| Crystal | Functional | Remark | Total dielectric constant (electronic + ionic) |
|---|---|---|---|
| glassy Sn$_{0.75}$Al$_{0.13}$In$_{0.12}$O$_{1.88}$ | ML-r2SCAN meta-GGA | a learned potential made the glass | 14.2 |
| glassy Bi$_{0.09}$Te$_{0.36}$Se$_{0.55}$ | ML-r2SCAN meta-GGA | a learned potential made the glass | 25.0 |
| amorphous Zr65Al28Ge7 oxide | ML-r2SCAN meta-GGA | a learned potential made the glass | 18.4 |
| glassy Zr$_{0.59}$Ta$_{0.31}$Y$_{0.1}$O$_{2.1}$ | ML-r2SCAN meta-GGA | a learned potential made the glass | 22.1 |
| amorphous Ge44Si17Te39 | ML-r2SCAN meta-GGA | a learned potential made the glass | 20.8 |
| amorphous Te60Zr26Li14 oxide | ML-r2SCAN meta-GGA | a learned potential made the glass | 18.0 |
| amorphous Te85Hf7Al8 oxide | ML-r2SCAN meta-GGA | a learned potential made the glass | 19.8 |
| glassy B$_{0.62}$Ca$_{0.38}$O$_{1.31}$ | ML-r2SCAN meta-GGA | a learned potential made the glass | 7.9 |